Ga3Cr on amorphous Al2O3 was studied in ML-r2SCAN (remark: a learned potential made the glass; this method failed a lab check), where its effective work function equals 3.95 eV.

Hf3Pt on amorphous SiO2 was studied in ML-r2SCAN (remark: a learned potential made the glass; this method failed a lab check), where its effective work function equals 3.71 eV.

a crystalline Ir$_3$Ag/amorphous SiO$_2$ gate stack was studied in ML-r2SCAN (remark: a learned potential made the glass; this method failed a lab check), where its effective work function equals 4.77 eV.

an Y/amorphous Al$_2$O$_3$ gate stack, with 7 interfacial O atoms per nm² was studied in ML-r2SCAN (remark: a learned potential made the glass; this method failed a lab check), where its effective work function equals 3.18 eV.